# Predictions of a model fitted to DFT

[ML-DFT (r2SCAN)] Pd2AgBi (space group Fm-3m): plasma frequency = 6.00 eV
[ML-DFT (r2SCAN)] Sc6ZrN7 (space group R-3m): plasma frequency = 3.72 eV
[an ML model of the bands' velocities (r2SCAN, with PBEsol's spin-orbit correction)] Rh6Zn5B (space group Immm): plasma energy in r2SCAN = 5.37 eV
[ML-DFT (r2SCAN)] Fe2Pd14PtRh3 (space group I4/mcm): plasma frequency = 4.64 eV
[ML-DFT (r2SCAN)] Ba2Ga4Mo3Rh (space group P2/c): plasma frequency = 2.31 eV
[ML-DFT (r2SCAN)] Ca2La5Sn4P6Au16 (space group P1): plasma frequency = 2.32 eV
[ML-DFT (r2SCAN)] HfMgInPd3 (space group C2): plasma frequency = 4.21 eV
[ML-DFT (r2SCAN)] Sr18Ni4Ir2Pd2Rh (space group Cmc21): plasma frequency = 1.67 eV
[ML-DFT (r2SCAN)] ScIrIn5 (space group P4/mmm): plasma frequency = 4.76 eV
[ML-DFT (r2SCAN)] Sc5Cu6Al (space group Immm): plasma frequency = 3.63 eV
[ML-DFT (r2SCAN)] ScTi2Al2 (space group P4/mbm): plasma frequency = 2.23 eV
[ML-DFT (r2SCAN)] SmTiCu (space group Pnma): plasma frequency = 1.78 eV
[an ML model of the bands' velocities (r2SCAN, with PBEsol's spin-orbit correction)] BaAlMo3Ir3Pt (space group C222): plasma energy in r2SCAN = 2.91 eV
[ML-DFT (r2SCAN)] BaAl5 (space group I41/amd): plasma frequency = 4.39 eV
[ML-DFT (r2SCAN)] Y2Pt7 (space group P-3m1): plasma frequency = 3.44 eV
[ML-DFT (r2SCAN)] Ca9Nb3B8Ir28 (space group R-3m): plasma energy in r2SCAN = 2.53 eV